Task: estimate the ML-r2SCAN result for HfRhPdCu (space group Pmmm).
Answer: predicted E_g 0.00 eV